Machine-learning estimates, not calculations

the Au(100)/Nb(111) interface was studied in ML-predicted r2SCAN+rVV10, where its work per unit area to separate the interface into two free surfaces equals 3.81 J/m2.
Within ML-predicted r2SCAN+rVV10, Pm-3m LaPb3(110) on R-3m KLuS2(10-14) (remark: this method failed a lab check: work of separation) is found to have a work per unit area to separate the interface into two free surfaces of 0.59 J/m2.
the PtSn2(111)/orthorhombic CaSnO3(010) interface was studied in ML-predicted r2SCAN+rVV10 (remark: this method failed a lab check: work of separation), where its work per unit area to separate the interface into two free surfaces equals 1.06 J/m2.
Within ML-predicted r2SCAN+rVV10, the YGe(001)/SrMg(111) interface is found to have a work per unit area to separate the interface into two free surfaces of 1.53 J/m2.
Within ML-predicted r2SCAN+rVV10, the Pm(0001)/t-HfO2(100) interface (remark: this method failed a lab check: work of separation) is found to have a work per unit area to separate the interface into two free surfaces of 1.67 J/m2.
Fm-3m Pt(100) on Fm-3m LiBr(100) was studied in ML-predicted r2SCAN+rVV10 (remark: this method failed a lab check: work of separation), where its work per unit area to separate the interface into two free surfaces equals 0.75 J/m2.
the V3B4(110)/FeCo(110) interface was studied in ML-predicted r2SCAN+rVV10, where its work per unit area to separate the interface into two free surfaces equals 4.48 J/m2.
Within ML-predicted r2SCAN+rVV10, Pm-3m LuMg(110) on Cmc21 Y3GaO6(110) (remark: this method failed a lab check: work of separation) is found to have a work per unit area to separate the interface into two free surfaces of 2.46 J/m2.
the Fe3C(110)/Co2B(110) interface was studied in ML-predicted r2SCAN+rVV10, where its work per unit area to separate the interface into two free surfaces equals 4.37 J/m2.
the Pd13Te3(100)/MgO(100) interface was studied in ML-predicted r2SCAN+rVV10 (remark: this method failed a lab check: work of separation), where its work per unit area to separate the interface into two free surfaces equals 0.96 J/m2.
Within ML-predicted r2SCAN+rVV10, R-3c GaF3(01-12) on P41212 TeO2(100) is found to have a work per unit area to separate the interface into two free surfaces of 0.41 J/m2.
the Zr2InN(0001)/hexagonal La(0001) interface was studied in ML-predicted r2SCAN+rVV10, where its work per unit area to separate the interface into two free surfaces equals 2.46 J/m2.
the Mo5Si3(110)/Ca4Bi2O(001) interface was studied in ML-predicted r2SCAN+rVV10 (remark: this method failed a lab check: work of separation), where its work per unit area to separate the interface into two free surfaces equals 1.34 J/m2.
Within ML-predicted r2SCAN+rVV10, the Ti2N(110)/cubic TaN(100) interface is found to have a work per unit area to separate the interface into two free surfaces of 4 J/m2.
Within ML-predicted r2SCAN+rVV10, the TiRe(111)/Ti2GaN(10-10) interface is found to have a work per unit area to separate the interface into two free surfaces of 2.84 J/m2.
Within ML-predicted r2SCAN+rVV10, the NaCl(100)/BaCeO3(010) interface is found to have a work per unit area to separate the interface into two free surfaces of 0.51 J/m2.